Properties predicted by machine learning for known or invented materials (not calculations):

[ML-r2SCAN+rVV10 with HSE06 band edges] CuGaSe2 (110) with a Cu2S (100) overlayer, coincidence cell 2: conduction offset (film less substrate) = 0.00 eV
[ML-r2SCAN+rVV10 with HSE06 band edges] KCl (110) with a CaPtF6 (01-12) overlayer, coincidence cell 3: conduction offset (film less substrate) = -2.94 eV
[ML-r2SCAN+rVV10 with HSE06 band edges] WSe2 (0001) with a Sm2O2Se (01-11) overlayer (remark: 4f levels left out): conduction offset (film less substrate) = 1.47 eV
[ML-r2SCAN+rVV10 with HSE06 band edges] Fm-3m CsH(100) on Fd-3m Si(100): conduction offset (film less substrate) = 1.29 eV
[ML-r2SCAN+rVV10 with HSE06 band edges] Sb2Se3 (100) with a trigonal SiO2 (01-11) overlayer: conduction offset (film less substrate) = 3.26 eV
[ML-r2SCAN+rVV10 with HSE06 band edges] InF3 (10-14) with a ZrCoBi (110) overlayer: conduction offset (film less substrate) = 0.19 eV
[ML-r2SCAN+rVV10 with HSE06 band edges] SrGd2O4 (001) with a ZnGeN2 (010) overlayer (remark: 4f levels left out): conduction offset (film less substrate) = -0.94 eV
[ML-r2SCAN+rVV10 with HSE06 band edges] F-43m InSb(110) on F-43m BeTe(110): conduction offset (film less substrate) = -1.58 eV
[ML-r2SCAN+rVV10 with HSE06 band edges] PbClF (001) with an AuBr (001) overlayer: conduction offset (film less substrate) = 0.49 eV
[ML-r2SCAN+rVV10 with HSE06 band edges] In2Ge2O7 (010) with a GaSb (111)A overlayer: conduction offset (film less substrate) = 0.37 eV
[ML-r2SCAN+rVV10 with HSE06 band edges] Pnma Ca2Si(100) on Immm Na2PtO2(001): conduction offset (film less substrate) = -0.14 eV
[ML-r2SCAN+rVV10 with HSE06 band edges] Pnma GeSe(100) on P63mc InN(10-10): conduction offset (film less substrate) = 1.63 eV
[ML-r2SCAN+rVV10 with HSE06 band edges] BaGeF6 (10-10) with a ZnSb2O6 (100) overlayer: conduction offset (film less substrate) = -3.66 eV
[ML-r2SCAN+rVV10 with HSE06 band edges] OsP2 (010) with a KCl (100) overlayer, coincidence cell 3: conduction offset (film less substrate) = 3.42 eV
[ML-r2SCAN+rVV10 with HSE06 band edges] InGaN2 (100) [wurtzite (11-20)] with a SrBi2Ta2O9 (100) overlayer: conduction offset (film less substrate) = 0.76 eV
[ML-r2SCAN+rVV10 with HSE06 band edges] Ge (110) with a MgAl2O4 (110) overlayer, coincidence cell 2: conduction offset (film less substrate) = 2.24 eV